Q: What does ML-r2SCAN with HSE06 band edges give for F-site S in monoclinic magnesium gold fluoride MgAu₂F₈ in P2₁/c, monoclinic (remark: further charges may be stable)?
A: The transition level ε(+1/0) measured from the VBM is 1.70 eV.

Q: What does ML-r2SCAN meta-GGA give for rhombohedral Ti-Rh-Os-Al compound Ti₆Rh₆OsAl(83̄5̄2) surface in R3̄, rhombohedral?
A: The specific surface energy is 2.26 J m-2.